Wherever a method is named below, the value is a machine-learned estimate of what it would give, not a calculation or measurement. Some random noise has been added.

Within surrogate HSE06 hybrid DFT, the E_bind (energy released on pairing) for neutral defects for an Ag interstitial defect paired with vanadium substituting for Ge in zinc-blende SiGe (F4̄3m, ordered alloy phase) comes to about 2.1 eV.
For the cadmium-lanthanum pair (CdGe–LaGe) in diamond-cubic Ge, surrogate HSE06 hybrid DFT gives the pairing energy (neutral pair from neutral constituents, positive if bound) as 1.2 eV.
Applied to one iron atom in an interstitial position at the plane of contact between iridium monosilicide and silicon (110) (remark: an idealized interface), surrogate r2SCAN meta-GGA gives the interfacial segregation energy (energy at the preferred interface site, taking the semiconductor interior as zero) as about -2.04 eV.
Estimated relaxed work of separation for copper (001) on baddeleyite-type hafnium oxide (-111) with an amount of chlorine equivalent to 3/4 ML trapped beneath the film (remark: this method failed a lab check: a work of adhesion's change between two substrates) (surrogate r2SCAN+rVV10): 1.1 J m-2.
If you need the incremental interstitial binding energy for a complex of one vacancy and three Zn on adjoining lattice sites in Si with the molybdenum interstitial attached (remark: all defects neutral), surrogate HSE06 hybrid DFT gives 2.51 eV.
Method: surrogate r2SCAN+rVV10; property: film-substrate work of separation (including relaxation, with the impurity remaining on the surface where it is more stable); structure: ruthenium aluminide (110) on WC-terminated ditungsten carbide (110) with carbon at a coverage of 0.58 ML between them (remark: this method has passed no lab check, and failed one on pairs that react); value: 3.4 J m-2.
